Please note that all values here are machine-learned estimates of the indicated method's results, not actual calculations or measurements. Some random noise has been added.

In the case of an interface between Pt3Si and germanium(111) containing one Zn atom in place of a host Ge atom (remark: an idealized interface), the interfacial segregation energy (energy at the preferred interface site, taking the semiconductor interior as zero) from surrogate r2SCAN is -0.63 eV.
If you need the interfacial segregation energy (energy at the preferred interface site, taking the semiconductor interior as zero) for Hf at an interstitial site at the buried interface of Pt2Sn3 (relaxed from COD 1522860)-covered silicon(001) (remark: an idealized interface), surrogate r2SCAN gives -2.4 eV.
The value we adopt for the surrogate HSE06 association energy (> 0 is attractive) for neutral defects of the Fe-Ti pair (Fe_{C}–Ti_{C}) in C (carbon) (Fd-3m) is about 1.40 eV.
Using surrogate r2SCAN, we find that the separation energy per unit area (after relaxation, impurity kept on the side that minimizes the energy) for molybdenum(110) bonded to lanthanum oxyorthosilicate (100) with Al at an areal density of 12.4 nm^-2 in between (remark: not checked against measurements) is 1.0 J/m2.
Question: For the Ta$_\text{Ge}$–Ta$_\text{i}$ center in zincblende Si$_{0.5}$Ge$_{0.5}$ (F-43m, atomically ordered alloy), what is the binding energy (positive if they attract) (between neutral defects) in surrogate HSE06? Answer: 1.4 eV.
Surrogate r2SCAN+rVV10 work of separation for a film of chromium(110) on tantalum hemicarbide (0001) with F at an areal density of 10.9 nm^-2 at the interface (remark: this method has passed no lab check, and failed one on pairs that react): 1.3 J/m2.
The surrogate r2SCAN segregation energy (minimum dopant energy over interface sites minus its energy within the semiconductor) for Cl at an interstitial site at the interface between iridium (fcc) and silicon(111) (remark: an idealized interface) is -3.2 eV.
The surrogate r2SCAN+rVV10 prediction for the work of separation after relaxation of palladium(111) in contact with yttrium orthosilicate (001) across an interface containing O impurities at 7.3e14 cm⁻² (remark: this method failed a lab check: a work of adhesion's change between two substrates) is about 1.3 J/m2.
Surrogate r2SCAN segregation energy (minimum dopant energy over interface sites minus its energy within the semiconductor) for an interstitial B atom where ZrW2 meets silicon(001) (remark: an idealized interface): about -3.4 eV.
Checked the surrogate r2SCAN segregation energy (dopant energy at the best interface site minus that inside the semiconductor) for one Mo atom in an interstitial position at an interface site in the trimolybdenum silicide/silicon(110) stack (remark: an idealized interface) and got -2.3 eV.
With surrogate HSE06, the binding energy of the complex for neutral pair from neutral constituents (isolated defects minus complex) for interstitial Ni next to interstitial vanadium in 2H-MoS2 (P63/mmc) is about 0.5 eV.
The predicted attachment energy (one extra neutral interstitial joining a neutral cluster, positive if bound) for the S_i defect bound to a vacancy with four Zn on neighbouring lattice sites in diamond cubic Si, using surrogate HSE06, is 5.0 eV.
